Machine-learning estimates for possibly hypothetical materials (not first-principles results):

| crystal | symmetry | method | estimated direct gap Eg^dir [eV] |
|---|---|---|---|
| Ca2La4In2Ga2AsN7 | C2/c | ML-HSE06 hybrid DFT | 1.5 |